Predictions of a model fitted to DFT (not simulated directly):

crystal	space group	functional	predicted VBM–CBM gap [eV]
Ga₂Pt₂Ba₅O₅	P4/mmm	ML-r²SCAN	0.00
Ra2MnCrO6	P-1	ML-r²SCAN+U	0.73
AuRhGa₆Mg₄	P4₂/mcm	ML-r²SCAN	0.00
AlZn7Sn3NO13	P1	ML-rev-vdW-DF2	0.75
MnGe	I4/mmm	ML-r²SCAN	0.00
TaCoSe₄	Pmn2₁	ML-r²SCAN	0.00
InSr₁₂Ba₃	P4/mmm	ML-r²SCAN	0.00
Zn₁₅WGe₈P₈	C2	ML-r²SCAN+rVV10	0.03
MnS₂C₂N₂	C2/m	ML-r²SCAN+rVV10	2.17
CaMgSiO4	P1	ML-r²SCAN	5.01
RuPdK₂F₈	P4̄3m	ML-r²SCAN	0.64
Cu₂Na₂Se₃	C2/m	ML-rev-vdW-DF2	0.00
Li2GaGeC6	P3m1	ML-r²SCAN	0.00
PdV₆Si	Pm3̄	ML-r²SCAN	0.00
C₈H₇BaNO₅	P1̄	ML-r²SCAN+U+rVV10	3.23
FeCu₃O₃	C2/m	ML-r²SCAN+U	0.72